Machine-learning estimates, not calculations

compound	method	remark	W$_{sep}$ [J/m²]
I4/mcm Ir3Si(101) on P4/mmm MnIr(110)	ML-r²SCAN+rVV10	-	4.99
tetragonal YSi$_{2}$ (001)/orthorhombic CuSbS$_{2}$ (001) interface	ML-r²SCAN+rVV10	this method failed a lab check: work of separation	0.92
orthorhombic CrB (021)/cubic CuAu$_{3}$ (111) interface	ML-r²SCAN+rVV10	-	3.82
Fd-3m TiW(111) [bcc (111)] on Fm-3m K2PtCl6(111)	ML-r²SCAN+rVV10	this method failed a lab check: work of separation	1.91
tetragonal BaTiO$_{3}$ (100)/tetragonal Sr$_{2}$TiO$_{4}$ (001) interface	ML-r²SCAN+rVV10	-	2.98
I4/mmm NbPd3(112) on I4/mmm Bi2O2Se(112)	ML-r²SCAN+rVV10	this method failed a lab check: work of separation	1.89
R-3m RbLaO2(0001) on Fm-3m Na2S(110)	ML-r²SCAN+rVV10	-	0.18
P6322 Ni3N(10-11) on C2/m Y2Si2O7(110)	ML-r²SCAN+rVV10	this method failed a lab check: work of separation	1.7
hexagonal MgB$_{2}$ (10$\bar{1}$1)/hexagonal CdSe (0001)A interface	ML-r²SCAN+rVV10	this method failed a lab check: work of separation	0.95
film of Sr (001) on Mo-terminated Mo$_{3}$Si (001)	ML-r²SCAN+rVV10	this method has passed no lab check, and failed one on pairs that react	1.75
cubic TiTc (100)/cubic ThN (100) interface	ML-r²SCAN+rVV10	-	3.04
Fd-3m YRh2(111) on Pm-3m SrTiO3(100)	ML-r²SCAN+rVV10	this method failed a lab check: work of separation	2.26
tetragonal Mo$_{2}$B (101)/orthorhombic PtGe$_{2}$ (101) interface	ML-r²SCAN+rVV10	-	3.41
film of CuPd (110) on ZrSiO$_{4}$ (101)	ML-r²SCAN+rVV10	this method failed a lab check: a work of adhesion's change between two substrates	1.3
cubic DyH$_{2}$ (110)/cubic Ac (100) interface	ML-r²SCAN+rVV10	-	1.24
orthorhombic Cr$_{3}$C (001)/orthorhombic Pb$_{3}$O$_{4}$ (100) interface	ML-r²SCAN+rVV10	this method failed a lab check: work of separation	3.68